Rough figures, taken from calculations and perturbed at random.

We report the approximate r2SCAN lowest energy found relative to the nearest-neighbour configuration for defects 4.4 Å apart in charge state 0 for a pair made of Zr-site Nb and O-site N in monoclinic ZrO2 as 0.61 eV.
Note that the approximate r2SCAN lowest energy found relative to the nearest-neighbour configuration for defects 2.52 Å apart in charge state +2 for a pair made of Si at a substitutional site and S at a substitutional site in C (Fd-3m) is about -0.61 eV.
For the lowest energy found relative to the nearest-neighbour configuration for defects 4.33 Å apart in charge state +2 for a pair made of Al-site Hf and O-site F in α-Al2O3 (R-3c), the approximate r2SCAN value is about -0.22 eV.
The lowest energy found relative to the nearest-neighbour configuration for defects 3.62 Å apart in charge state -1 for Hf on Si's site next to N on O's site in alpha-quartz SiO2 (P3221), according to approximate r2SCAN, is about -0.85 eV.
Based on approximate r2SCAN, the lowest energy found relative to the nearest-neighbour configuration for defects 3.43 Å apart in charge state +1 for a pair made of the O vacancy and Al-site Zn in corundum (Al2O3) is estimated at about 1.01 eV.
For a pair made of Si-site Sc and C-site P in 4H-SiC, the approximate r2SCAN lowest energy found relative to the nearest-neighbour configuration for defects 4.4 Å apart in charge state 0 is 0.3 eV.
Entry for a pair made of Zr-site Sr and O-site F in monoclinic ZrO2 (P21/c): approximate r2SCAN lowest energy found relative to the nearest-neighbour configuration for defects 4.57 Å apart in charge state -1 = 0.3 eV.
In this work, the lowest energy found relative to the nearest-neighbour configuration for defects 4.71 Å apart in charge state +1 for a pair made of Si at a substitutional site and Sb at a substitutional site in diamond-cubic Ge at the approximate r2SCAN level is 0.13 eV.
At the approximate r2SCAN level, the lowest energy found relative to the nearest-neighbour configuration for defects 3.81 Å apart in charge state +2 for a pair made of Sn-site Sb and O-site F in rutile SnO2 is about -0.29 eV.
The approximate r2SCAN number for the lowest energy found relative to the nearest-neighbour configuration for defects 4.5 Å apart in charge state +1 of a pair made of Ga-site C and Ga-site B in wurtzite GaN (P63mc) is 0.7 eV.
Estimated lowest energy found relative to the nearest-neighbour configuration for defects 4.56 Å apart in charge state -2 for a pair made of Zr-site Ti and Zr-site Mg in monoclinic ZrO2 (approximate r2SCAN): 0.2 eV.
The approximate r2SCAN data give the lowest energy found relative to the nearest-neighbour configuration for defects 4.02 Å apart in charge state +1 for a pair made of Hf-site Ti and O-site F in HfO2 (Pca21) as about 0.17 eV.
The lowest energy found relative to the nearest-neighbour configuration for defects 4.57 Å apart in charge state +3 obtained with approximate r2SCAN for a pair made of the O vacancy and Zn-site Al in wurtzite ZnO (P63mc) is -0.5 eV.
